CdSe–CdS₀.₃₁₂₅Te₀.₆₈₇₅ heterointerface grown on MgS₀.₃₁₂₅Te₀.₆₈₇₅(001)
functional: ML-HSE06 with spin–orbit coupling
remark: this method failed a lab check
CBO (CdS₀.₃₁₂₅Te₀.₆₈₇₅ − CdSe): 0.32 eV

Al₀.₈₁₂₅Ga₀.₁₈₇₅P–GaAs₀.₁₂₅P₀.₈₇₅ heterointerface grown on GaP(001)
functional: ML-HSE06 with spin–orbit coupling
remark: this method failed a lab check
CBO (GaAs₀.₁₂₅P₀.₈₇₅ − Al₀.₈₁₂₅Ga₀.₁₈₇₅P): 0.50 eV

Ge–Al₀.₄₃₇₅Ga₀.₅₆₂₅As heterointerface grown on GaAs₀.₃₄P₀.₆₆(110)
functional: ML-HSE06 with spin–orbit coupling
remark: this method failed a lab check
CBO (Al₀.₄₃₇₅Ga₀.₅₆₂₅As − Ge): 0.17 eV

In₀.₁₈₇₅Ga₀.₈₁₂₅As₀.₃₇₅Sb₀.₆₂₅–GaP₀.₁₈₇₅Sb₀.₈₁₂₅ heterointerface grown on InAs(110)
functional: ML-HSE06 with spin–orbit coupling
remark: this method failed a lab check
CBO (GaP₀.₁₈₇₅Sb₀.₈₁₂₅ − In₀.₁₈₇₅Ga₀.₈₁₂₅As₀.₃₇₅Sb₀.₆₂₅): 0.24 eV